Estimates, from a fitted model

# ML-estimated incompressibility [gigapascals]; ML-estimated enthalpy of formation [eV/atom]; ML-estimated Young's modulus [gigapascals]
SmTlTe2: 31.2, -1.18, 47.4
Ga2.67Si0.33Ni2: 139, -0.43, 182
Zn3BaS4: 57, -1.37, 78
CS: 4.15, 0.37, 6.7
SbSe: 39.8, -0.23, 45.7
Ti2.76Ir0.24Al1.1C1.8: 170, -0.83, 295
Ta2MnC (P6_3/mmc): 238, -0.42, 298
SnZn2H8: 12.6, 0.13, 24.4
RuMoV: 254, -0.14, 262
LaSn2.5Pb0.5: 52, -0.63, 62
Na0.64Li0.36VO3: 38.6, -2.40, 55
Nb2Fe: 201, -0.05, 213
Zr2Al0.42Mg0.58C: 116, -0.69, 191
Eu2W4O11: 144, -2.54, 170
Li2.9K0.1AlH6: 32.8, -0.31, 61
VGaO4: 111, -2.29, 144